Predictions of a model fitted to DFT for known or invented materials:

## Ba3NiSi2O8(01-11) [P-3m1, No. 164]
ML-r2SCAN results
surface energy per unit area: 0.80 J m-2

## Y2TiNi16 [R3m]
ML-r2SCAN results
E_form: -0.24 eV atom⁻¹

## 1L-GaSe in contact with graphite
ML-r2SCAN+rVV10 results
work per unit area to rigidly separate the interface: 0.28 J m-2

## In14AlO14 [P-1], (10-2) surface
ML-r2SCAN+rVV10 results
E_vac − EF: 4.26 eV

## Ca5Al4In6O20 [P2_1/c, No. 14]
ML-r2SCAN results
isotope-pure κph at room temperature, averaged over directions (BTE, r2SCAN): 2.47 W m-1 K-1

## P63/mmc C(0001) on F-43m GaAs(100)
ML-r2SCAN+rVV10 results
remark: this method failed a lab check
work of separation W_sep: 0.29 J m-2

## RbLiSc2O4 [P6_3/mmc, No. 194]
ML-r2SCAN+rVV10, averaged at 300 K results
average effective mass of holes: 2.46 mₑ

## BaEu2F8 [C2/m]
ML-r2SCAN results
predicted bandgap: 0.84 eV

## Y2ZnNiO6 [C2221]
ML-r2SCAN results
E_form: -2.53 eV atom⁻¹

## Mg6SeS5 [C2/m, No. 12], point defect Al_Mg, in the growth that favours it most
ML-r2SCAN with HSE06 band edges results
remark: further charges may be stable
formation energy with the Fermi level at midgap: -0.02 eV

## Mg(0001) deposited on Pd2B(101), coincidence cell 4
ML-r2SCAN+rVV10 results
remark: this method failed a lab check
work of separation W_sep: 2.60 J m-2

## BaAg2GeTeS3 [P1]
ML-r2SCAN results
electronic dielectric permittivity εel (r2SCAN meta-GGA): 6.70